Surrogate-model predictions

At the ML-r²SCAN+rVV10 level, I4/mmm MoSi2(110) on Pm-3m TbMg(110) shows a work of separation of 2.78 J/m².
According to ML-r²SCAN+rVV10, Ti3O (0001)/KF (100) (remark: this method failed a lab check: work of separation) has a work of separation of 0.69 J/m².
According to ML-r²SCAN+rVV10, ZrGe (110)/LaRh (010) has a work of separation of 1.9 J/m².
At the ML-r²SCAN+rVV10 level, ScS (100)/ZnAl2Te4 (100) (remark: this method failed a lab check: work of separation) shows a work of separation of 0.35 J/m².
At the ML-r²SCAN+rVV10 level, the Pt (001)/Nb2C (0001) interface (remark: this method has passed no lab check, and failed one on pairs that react) shows a work of separation of 6.56 J/m².
According to ML-r²SCAN+rVV10, NbRh3 (111)/cubic HfO2 (111) (remark: this method failed a lab check: work of separation) has a work of separation of 1.63 J/m².
At the ML-r²SCAN+rVV10 level, RbDyO2 (0001)/ScVO4 (100) shows a work of separation of 0.44 J/m².
At the ML-r²SCAN+rVV10 level, NiS (11-20)/Al (111) shows a work of separation of 2 J/m².
At the ML-r²SCAN+rVV10 level, Pb (100)/t-HfO2 (100) (remark: this method failed a lab check: work of separation) shows a work of separation of 0.63 J/m².
According to ML-r²SCAN+rVV10, Co2AlSi2 (0001)/SiO2 (101) [I-42d] (remark: this method failed a lab check: work of separation) has a work of separation of 1.85 J/m².
According to ML-r²SCAN+rVV10, Co2MnAl (100)/Au (111) has a work of separation of 3.38 J/m².
At the ML-r²SCAN+rVV10 level, Mn2Au (001)/CaF2 (110) (remark: this method failed a lab check: work of separation) shows a work of separation of 0.77 J/m².